Neural-network predictions for known or invented materials.

formula; theory; interfacial distance [angstrom]
Ag (111) on top of MoB2 (01−12); ML-r2SCAN+rVV10; 2.0
Al3Sc(111) on CoSi(110) (FeSi structure); ML-r2SCAN+rVV10; 1.6
Ni(111) on Ta3N5(011) (pseudobrookite structure); ML-r2SCAN+rVV10; 1.0
Au (111) on top of Ti-terminated Ti2SnC (0001); ML-r2SCAN+rVV10; 2.2
Pt (001) on top of Mo2N (100); ML-r2SCAN+rVV10; 2.2
Pt (001) on top of Pd2Si (0001); ML-r2SCAN+rVV10; 1.6
Ti (0001) on top of TiC (110); ML-r2SCAN+rVV10; 1.4
Ce(001) on YTaO4(−111) (M′-fergusonite structure); ML-r2SCAN+rVV10; 1.6
Fe (110) on top of N-terminated Ti3AlN (111); ML-r2SCAN+rVV10; 1.2
Cd(0001) on ScB2(10−11) (aluminium diboride structure); ML-r2SCAN+rVV10; 2.4
Sc(0001) on TaN-ended TaN(10−11) (tungsten carbide structure); ML-r2SCAN+rVV10; 1.8
W(110) on WO3(010) (monoclinic tungsten trioxide structure); ML-r2SCAN+rVV10; 1.2
Re (0001) on top of CaWO4 (112); ML-r2SCAN+rVV10; 1.5
Ba (110) on top of ZnO (11−20); ML-r2SCAN+rVV10; 1.8
NiAl (110) on top of LiTaO3 (10−10); ML-r2SCAN+rVV10; 1.8
Tl(0001) on Ga2O3(11−20) (corundum structure); ML-r2SCAN+rVV10; 2.4
K (110) on top of MgTiO3 (0001); ML-r2SCAN+rVV10; 1.8
TiAl (101) on top of ZnWO4 (010); ML-r2SCAN+rVV10; 1.4
Ni (001) on top of graphite-type C (0001); ML-r2SCAN+rVV10; 2.2
Pt (001) on top of Li-terminated LiAlO2 (101); ML-r2SCAN+rVV10; 1.7
Au (001) on top of V-terminated SrVO3 (001); ML-r2SCAN+rVV10; 2.5
Au(111) on Ti-ended CaTiO3(010) (orthorhombic perovskite structure); ML-r2SCAN+rVV10; 2.4
Tl(0001) on CaWO4(001) (scheelite structure); ML-r2SCAN+rVV10; 2.8
CuZn (110) on top of polar orthorhombic hafnia-type ZrO2 (110); ML-r2SCAN+rVV10; 2.2